Machine-learning estimates for real and hypothetical materials:

ML-DFT (r2SCAN) gives the (100) surface plane of Er6 Ho1 S8 (space group Fm-3m) a surface energy of 0.70 J m⁻². ML-DFT (r2SCAN) gives Bi2 O2 S3 Zn2 (space group C2/m) an ε∞ (r2SCAN) of 7.86. ML-r2SCAN with HSE06 band edges predicts that Ti5Ge3 on Ge(111) (remark: this method failed a lab check) has a Schottky barrier to the conduction band of 0.56 eV. ML-r2SCAN and HSE06 predicts that Ag1 At1 Ge1 O6 (space group C2/c) has an electronic part of the relative permittivity (εel) of 5.85.